Surrogate-model predictions

{"formula": "Cmcm VB(010) grown on Fm-3m Cu(110)", "xc": "estimated r2SCAN+rVV10", "work of separation per unit area [J/m2]": 4.02}